Co4La9Ca3Sr4 (R3) by ML-r²SCAN -> ω_p 1.35 eV
NaGe10TcTe8Se4 (P3m1) by ML-HSEsol -> E_f -0.16 eV atom⁻¹
monolayer MoSi2N4 on ZrC(100) by ML-r²SCAN+rVV10 -> W_ad (unrelaxed) 0.39 J/m²
CaTiO3 (Pbcm) by ML-r²SCAN (remark: without LO-TO splitting) -> ω_max(Γ) 825 1/cm
ThCa2Cs2Te2S5 (Pbam) by ML-r²SCAN -> conduction-band effective mass 0.63 m_e
BiHgAs (P3m1) by ML-r²SCAN -> bulk modulus B_0 25.8 GPa
Bi2MgYbK2 (P-4m2) by ML-r²SCAN+rVV10, quasi-harmonic to first order -> average linear CTE at 300 K (r2SCAN) 21.2 10⁻⁶/K
La0.97P0.03Ox glass by ML-r²SCAN+rVV10 (remark: a learned potential made the glass) -> ΔE_f -3.65 eV atom⁻¹